Neural-network predictions for real and hypothetical materials

We ran ML-HSE06 on the indium monosulfide(001) surface (space group C2/m) (from the bulk band edges) and found that its EA is 3.90 eV.

When a (100) slab of Na3Ga(HPO4)(PO4)(OH) (space group C2/m) (from the bulk band edges) is calculated with ML-r²SCAN, the EA is 1.60 eV.

We ran ML-HSE06 on a (101) slab of thallium aluminum phosphide (TlAl2P3) (space group Cc) (from the bulk band edges) and found that its EA is 3.69 eV.

We ran ML-r2SCAN+U on the LaNi(CO3)2(10-11) surface (space group R-3) (from the bulk band edges) and found that its EA is 2.62 eV.